Predictions of a model fitted to DFT for materials that may not exist.

[ML-r2SCAN, against HSE06's band edges] Al7BN8 in Cm, no. 8, Ag_{i} defect: defect's deepest level, from the nearer band edge = 1.28 eV
[ML-r²SCAN] Sr3Cu4Pt4 in Immm, no. 71: states at the Fermi level = 0.273 per eV per atom
[ML-r²SCAN] Ce3Al6V3Zn2Ge4 in C2: daylight through a 10 nm film = 20.3 %
[ML-r²SCAN] Sr12Bi4Rh11 in P-3m1, no. 164: vibrational free energy (298 K) = -59 meV/atom